formula & space group & case & functional & remark & result \\
\hline
junction between In0.5Al0.0625Ga0.4375As and InxAl1−xAs (x = 0.75) (substrate: InP(001)) & - & - & ML-HSE06 with spin–orbit coupling & this method failed a lab check & hole barrier from the first layer into the second 0.03 eV \\
Sc4Al3C6 & P63/mmc & (0001) surface & ML-r2SCAN & - & surface energy 1.60 J/m² \\
Bi4Zr3O12 & #220 & Bi–Zr antisite pair, charge: 0 & ML-r2SCAN & - & energy to exchange two nearby atoms 1.56 eV \\
Sr3Si4Ni4Ag12Pd & #115 & - & ML-r2SCAN & - & formation energy -0.17 eV per atom \\
(210) TaNb6Sc surface & #200 & - & ML-r2SCAN & - & surface energy 2.24 J/m² \\
LiHg2CrSe4 & I-4 & - & ML-r2SCAN & - & electronic permittivity by r2SCAN 9.5 \\
Sr9Sc2Co6O21 & #1 & - & ML-r2SCAN & - & predicted band gap 0.78 eV \\
stack of two RuS2Te2 monolayers & - & - & ML-r2SCAN+rVV10 & this method failed a lab check & work of separation 0.373 J/m² \\
amorphous gallium germanium aluminum oxide (Ga0.55Ge0.36Al0.09O1.68) & - & - & ML-r2SCAN+rVV10 & a learned potential made the glass & Young's modulus 96 GPa \\
(113) Al2TcO6 surface & #136 & - & ML-BEEF-vdW, on RPBE's structures & - & adsorption energy of O by BEEF-vdW 2.00 eV \\
Cu3Au(111) coating on LiF(110) (rock salt structure) & - & - & ML-r2SCAN+rVV10 with HSE06 band edges & - & electron barrier 6.16 eV \\
Li2GaPb & #225 & neutral Pb vacancy defect, Pb-rich & ML-r2SCAN & - & formation energy 0.58 eV \\